Estimates, from a fitted model

For each compound: ML-estimated point of fusion [K]; ML-estimated thermal conductivity k [W/(m K)]; ML-estimated highest phonon frequency ω_max [cm-1]; ML-estimated Debye temperature [kelvins]
AgCd2GaO4 is 1396, 4.05, 658, 243
Bi2SnO5 is 1395, 1.96, 726, 301
K2RuCl6 is 702, 0.92, 346, 175
YMg3 is 1078, 41.1, 255, 363
Sr(ORb)2 is 1280, 1.62, 298, 242
HoCuSiIr2 is 1895, 11.1, 387, 295
FeI3 is 619, 1.11, 214, 120
Ce2CdBi2S8 is 1379, 0.70, 338, 233